compound  space group  theory  r2SCAN gap with the coupling [eV]
RbK2CsI4  P2/m  ML-r2SCAN with spin–orbit coupling  4.28
Ba3B2N4  P212121  ML-r2SCAN with spin–orbit coupling  2.98
SrTe2Sb2Se6  P-1  ML-r2SCAN with spin–orbit coupling  0.47
N9H16O4  P-1  ML-r2SCAN with spin–orbit coupling  2.73